ML estimates for possibly hypothetical materials (not first-principles results)

[ML-r²SCAN+rVV10] amorphous P64Ta36 oxide (remark: a learned potential made the glass): formation energy = -2.53 eV/atom
[ML-r²SCAN+rVV10] non-crystalline silicon-selenium-sulfur (11 at.% Si, 14 at.% Se and 75 at.% S) (remark: a learned potential made the glass): formation energy = -0.12 eV/atom